Estimates, from a fitted model

# ML-estimated average atomic volume [Å³]; ML-estimated melting point [kelvins]; ML-estimated Debye temperature [K]; ML-estimated bulk modulus B [GPa]
CeMn2Al2B, 15.56 1500 420 103
HoSeBrO3, 19.13 1200 230 44.2
Rb2NaVP2O9, 15.29 1000 340 36.1
Cs2Zn3GeP4, 24.5 1300 270 37.7
LiMgPS4, 20.5 1000 350 37.9
Dy2SiTe3O14, 13.21 1400 380 98
Sn4H26Cl12O15, 13.49 430 240 15.3
SrYF5, 13.47 1300 390 82
Fe3Pb4BrO8, 15.27 1300 250 79
ErAg3N6O18, 13.14 540 210 28.6
NaOsH6 (P-4c2, no. 116), 9.47 570 310 26.8
TlRe3S4Br2, 23.9 1000 150 26.0
KZn4(CoO3)3, 11.62 1600 390 121
LaIn3O15N9Br15, 23.1 480 140 11.7
ReH5I2Se2C7 (C2/m, no. 12), 17.23 640 160 11.7
ScVS2O8, 12.78 1000 400 35.9
SmPdIn, 22.2 1500 210 86
Cd2AlAgS4, 22.9 1400 240 63
Zn2NiRh, 12.83 1400 380 163
CeGd2Ag, 30.0 1100 160 39.7
K2Na2B10S17, 20.7 800 270 19.6
BaYb2O4, 15.02 2400 350 119
TmPt4, 16.99 2200 250 203
Li1.84Cs0.16ZnI4 (Pnma, no. 62), 35.1 660 130 12.9
CSN, 17.87 340 210 8.4
K2SiPd3O9, 14.07 1200 350 62
H8AuC6Se4Cl, 14.58 500 170 11.5
CaSbP2, 23.4 1200 280 46.8
Sr3Eu2P4S16, 23.8 1200 240 36.5
Na2ScSi2O6F, 12.38 1500 560 86
Mn3SiN, 11.20 1500 510 142
SeAsBr3F6, 21.5 330 140 10.4